Learned estimates of DFT results (not first-principles results).

Rb2Mg(SeO3)2 [R-3m]; ML-DFT-HSE06; predicted VBM–CBM gap: 6.1 eV
Sr2GeBiP [P21/m], interstitial H; ML-r²SCAN+rVV10 with HSE06 band edges (remark: further charges may be stable); (0/-) charge transition level above the VBM: 0.4 eV
Sc2B2C [R-3m], (10-11) surface; ML-DFT-PBEsol; surface formation energy: 2.3 J/m2
Ga18Mo2O30(SO6) [P-3], (0001) surface plane; ML-DFT-r2SCAN; ionization energy: 8.0 eV
amorphous Hf59Zr33Ti5Ge3 oxide; ML-DFT-r2SCAN (remark: a learned potential made the glass); static k value: 21
CeAmBrCl8 [P-421m], (1 0 3) surface plane, from the bulk band edges; ML-r²SCAN+rVV10; ionization energy: 7.5 eV
Sb2Te3 monolayer/TiN(110) interface; ML-r²SCAN+rVV10; unrelaxed work of adhesion: 1.6 J/m2
P-3m1 PtSe2(0001) on I-42m Cu2CdGeTe4(001); ML-r²SCAN+rVV10 with HSE06 band edges (remark: this method failed a lab check); electron barrier height: 0.4 eV
BaAl2SnN4 [Cmc21]; ML-r²SCAN+rVV10; modulus of elasticity in shear: 74 GPa
FeGe on Si(001), with segregated Ga; ML-DFT-r2SCAN; interfacial energy: 1.4 J/m2
ScPSe4 [P-1], (0 1 -1) surface plane, from the bulk band edges; ML-r²SCAN+rVV10; ionization energy: 6.1 eV
FeSn on AlN(0001); ML-DFT-r2SCAN; interfacial energy: 2.4 J/m2